trigonal CaF11MgMn2Pd in P-31c (for T = 300 K) was studied in ML-r²SCAN+U, where its isotopically pure lattice thermal conductivity equals 3.3 W/(m K). hexagonal In5O13Sc3 in P63/m was studied in ML-r²SCAN, where its estimated band gap equals 1.77 eV. a-B₂O₃–SiO₂ (46 mol% B₂O₃, 54 mol% SiO₂) was studied in ML-r²SCAN (remark: a learned potential made the glass), where its static dielectric constant equals 3.64. Within ML-r²SCAN, a largely disordered Al3Pb/a-HfO2 stack, with 2 interfacial O atoms per nm² (remark: a learned potential made the glass) is found to have a unrelaxed work of separation of 2.29 J/m².